Crystal; Space group; System; Method; Remark; Result
amorphous Hf51Al49 oxynitride with 36% N; -; -; ML-r2SCAN+rVV10; a learned potential made the glass; formation energy per atom -2.7 eV atom⁻¹
Pt3BiSbTe2(001) surface; C2/m; -; ML-r2SCAN meta-GGA; -; ΔE_ads(H2O) at the r²SCAN level -0.3 eV
ScNbO4 (scandium orthoniobate); P2/c; temperature: 300; ML-r2SCAN meta-GGA; -; κ_L (avg., isotopically pure, 300 K, r2SCAN-BTE) 8 W/(m K)
amorphous W68Ge24Si8 oxynitride with 50% N; -; -; ML-r2SCAN+rVV10; a learned potential made the glass; formation energy per atom -1.4 eV atom⁻¹